junction between Si₁₋ₓGeₓ (x = 0.9375) and Si₀.₆₅₆₂₅Ge₀.₂₅Sn₀.₀₉₃₇₅ on a (110) Si₀.₂₅Ge₀.₇₅ substrate | ML-HSE06 + SOC (remark: this method failed a lab check) | conduction-band offset (second layer minus the first layer): -0.23 eV